Surrogate-model predictions for real and hypothetical materials:

| Crystal | Space group | System | Theory | Remark | Result |
|---|---|---|---|---|---|
| amorphous Se$_{0.79}$In$_{0.11}$S$_{0.1}$ | - | - | ML-r²SCAN with HSE06's shift | a learned potential made the glass; this method failed a lab check | predicted E$_g$ (Tauc) 1.3 eV |
| Gd2Si3O3N4 | P-421m | - | ML-hybrid DFT (HSE06) | - | predicted E$_{gap}$ 4.3 eV |
| YAs | Fm-3m | (100) surface | ML-r²SCAN+rVV10 | - | work function φ 4.1 eV |
| NiPdAg | P4/nmm | - | ML-DFT (r2SCAN) | - | ΔE$_f$ 0.0 eV per atom |